# Machine-learning estimates for real and hypothetical materials

- ThO2 (space group Fm-3m), interstitial O: ML-DD-RSH-CAM (remark: further charges may be stable) transition level below conduction band (+1/0) 5.95 eV